C11H9ClI2O2 (P-1) / ML-HSE06 / estimated VBM–CBM gap 3.7 eV
Al$_5$In$_2$PoAs$_3$S$_5$ (P2$_1$) / ML-HSE06 / estimated VBM–CBM gap 2.3 eV
ZnMgC8O8N12H20Cl4 (P-1) / an ML model of an optimally tuned hybrid with spin-orbit coupling / estimated VBM–CBM gap 7.7 eV
Ba$_9$Nb$_7$F$_{53}$ (P1) / ML-HSE06 / estimated VBM–CBM gap 6.1 eV
Cs$_4$PrDy$_2$BiS$_8$ (C2/m) / ML-HSE06 (remark: 4f levels left out) / estimated VBM–CBM gap 3.1 eV
Ag$_2$CaZrSi$_2$O$_7$F$_2$ (P2$_1$/c) / ML-HSE06 / estimated VBM–CBM gap 4.0 eV
thallium magnesium trichloride (Pnma) / ML-HSE06 / estimated VBM–CBM gap 4.5 eV
C$_{22}$Na$_{28}$I$_2$N$_4$O$_2$PtTe$_2$ (P-1) / ML-HSE06 / estimated VBM–CBM gap 1.6 eV
Ba$_3$MgBe$_2$ZnBi$_3$H$_2$ (P-1) / ML-G0W0 with spin-orbit coupling / estimated VBM–CBM gap 0.9 eV
KPbYCl$_6$ (P-31c) / ML-HSE06 / estimated VBM–CBM gap 5.6 eV
FeNiAgCl$_2$O$_8$ (Cmm2) / ML-HSE06 / estimated VBM–CBM gap 2.9 eV
K2UAs2S6 (C2/m) / ML-HSE06 / estimated VBM–CBM gap 2.3 eV